Machine-learning estimates for known or invented materials:

ML-r²SCAN+rVV10 run on Ta₄MgSe₈ (space group I4₁/amd, no. 141) finished: elastic stiffness C33 = 103 GPa
ML-r²SCAN+rVV10 run on Sb₂Te₂S (space group R-3m, no. 166) finished: elastic stiffness C33 = 34 GPa